Surrogate-model predictions

crystal & symmetry & system & method & remark & result \\
\hline
α-Al2O3 & R-3c & Sn on the Al sublattice directly beside the N_O substitutional defect & surrogate HSE06 & shallow levels aren't counted & 0/-2 level, VBM-referenced 6.64 eV \\
cubic BN & - & complex of In replacing a B atom and Zr substituting for B & ML-estimated HSE06 & shallow levels aren't counted & 0/-1 level relative to the VBM 4.91 eV \\
wurtzite GaN & - & Mo_Ga-Co_i pair & ML-HSE06 & shallow levels aren't counted & position of the +4/+3 level above the VBM 0.75 eV \\
ferroelectric orthorhombic HfO2 & - & V_Hf-Mn_i pair & ML-HSE06 & shallow levels aren't counted & E(0/-1) − E_VBM 2.1 eV \\
zinc-blende SiGe & - & 1NN complex of the Re_Si substitutional defect with a vacancy on the Ge sublattice, an ordered alloy & ML-HSE06 & shallow levels aren't counted & 0/-1 thermodynamic level (from VBM) 0.37 eV \\
wurtzite AlN & P63mc & Mn occupying one Al site as a nearest neighbour of the N_i defect & ML-estimated HSE06 & shallow levels aren't counted & transition level for -2/-4 relative to the VBM 5.47 eV \\
monoclinic Ga$_2$O$_3$ & - & complex of a germanium-for-gallium substitution and an interstitial vanadium atom & surrogate HSE06 hybrid DFT & shallow levels aren't counted & transition level ε(+1/+2) measured from the VBM 3.55 eV \\
4H-SiC & - & substitutional Sb on the Si site directly beside Bi on the Si sublattice & ML-predicted HSE06 & shallow levels aren't counted & position of the +2/0 level above the VBM 2.01 eV \\
3C-GaP & - & complex of Be replacing a Ga atom and a N_i interstitial & ML-estimated HSE06 & shallow levels aren't counted & transition level above valence band (-1/-2) 1.67 eV \\
silicon & - & Ga occupying one Si site as a nearest neighbour of one Ag atom in place of a host Si atom & ML-HSE06 & shallow levels aren't counted & transition level above valence band (0/-1) 0.66 eV \\
zinc-blende BAs & - & sodium atom at an interstitial site beside a Cu_B substitution & ML-predicted HSE06 & shallow levels aren't counted & transition level above valence band (+1/0) 0.07 eV \\
Si2N2O & Cmc21 & Ga occupying one N site paired with one Zn atom in place of a host Si atom at nearest-neighbour distance & estimated HSE06 & shallow levels aren't counted & ε(0/-1) − E_V 2.52 eV \\
cubic Sc2O3 & Ia-3 & O on Sc's site next to S on O's site & ML-predicted HSE06 & shallow levels aren't counted & -2/-3 level relative to the VBM 4.21 eV \\
bixbyite In2O3 & - & Hf-on-In substitution and S occupying one O site on neighbouring sites & ML-HSE06 & shallow levels aren't counted & +7/+5 thermodynamic level (from VBM) 0.52 eV \\
monoclinic ZrO2 & P21/c & In_Zr-Mg_Zr complex & ML-HSE06 & shallow levels aren't counted & transition level above valence band (+2/+1) 0.27 eV \\
cubic AlAs & - & P on As's site next to interstitial Ni & estimated HSE06 & shallow levels aren't counted & +2/+1 level relative to the VBM 0.16 eV \\
2H-tungsten diselenide & - & Re replacing W complexed with a vanadium interstitial & ML-estimated HSE06 & shallow levels aren't counted & (3+/2+) level relative to the valence band maximum 0.17 eV \\
Cu2O & Pn-3m & F on O's site next to interstitial Mn & ML-predicted HSE06 & shallow levels aren't counted & location of ε(+1/0) above the valence band edge 1.22 eV \\
beta-Si3N4 & - & nearest-neighbour pair of the Se-on-N substitution and the S-on-N substitution & surrogate HSE06 & shallow levels aren't counted & ε(+2/0) above the valence band maximum 3.81 eV \\
hafnon (HfSiO4) & - & F on the O sublattice immediately neighbouring In occupying one Si site & ML-HSE06 & shallow levels aren't counted & 0/-2 ionization level above the VBM 5.7 eV \\
Hf0.5Zr0.5O2 in hafnia's polar orthorhombic form, with Hf and Zr in alternate (001) planes & - & Y on Hf's site next to a vacancy of Hf & ML-predicted HSE06 & shallow levels aren't counted & position of the -1/-2 level above the VBM 1.86 eV \\
B4 ZnO & - & nearest-neighbour configuration of Cu on the Zn sublattice and the Ca-on-Zn substitution & surrogate HSE06 & shallow levels aren't counted & +1/0 charge-state transition energy above the VBM 0.2 eV \\
wurtzite BeO & P63mc & nearest-neighbor pair of an extra, interstitial Cr atom and substitutional F on the O sublattice & ML-predicted HSE06 & shallow levels aren't counted & transition level for -3/-4 relative to the VBM 9.56 eV \\
rutile GeO2 & P42/mnm & fluorine interstitial beside substitutional aluminum on the germanium sublattice & ML-HSE06 & shallow levels aren't counted & transition level for +1/0 relative to the VBM 0.12 eV \\